MgS (magnesium sulphide) in P-6c2, hexagonal, (10-11) face, from the bulk band edges; ML-hybrid DFT (HSE06); ionization energy 6.38 eV
PbMoO4 (lead(II) molybdate) in I41/amd, tetragonal; ML-DFT (r2SCAN); energy of formation -1.91 eV/atom
wurtzite-stannite copper zinc silicon selenide; ML-r2SCANh (remark: without LO-TO splitting); top optical phonon 421 cm-1
a-Si11Sb34Se55; ML-DFT (r2SCAN) (remark: a learned potential made the glass); static dielectric constant 17.8
SrTl2As2O7 in P2/c; ML-hybrid DFT (HSE06); estimated band gap 4.40 eV
MnPO4 (manganic phosphate) in Pnma, orthorhombic, (1 0 1) face, from the bulk band edges; ML-r2SCAN+U; ionization energy 8.20 eV
Ba2CeNpO6 in Fm-3m, (100) surface, from the bulk band edges; ML-hybrid DFT (HSE06); ionization energy 3.30 eV
(0001)-oriented CaSnSb surface in P63/mmc, hexagonal; ML-DFT (r2SCAN); surface energy 0.41 J/m2
In0.8125Ga0.1875As0.6875P0.3125/In0.3125Al0.5625Ga0.125Sb heterojunction, strained to AlAs0.25Sb0.75 (001); ML-HSE06 with spin–orbit coupling (remark: this method failed a lab check); electron barrier from the first layer into the second 1.11 eV
MgAg/4H-SiC(0001) metal-semiconductor junction; ML-r2SCAN with HSE06 band edges (remark: this method failed a lab check); electron barrier 1.43 eV
(1 1 6)-oriented ordered Mg0.8Zn0.2S surface in I-4m2, tetragonal; ML-DFT (r2SCAN); ionization energy 6.53 eV
KCl(100)/ZnSiO3(110) stack; ML-r2SCAN+rVV10 with HSE06 band edges; valence offset (film less substrate) 0.37 eV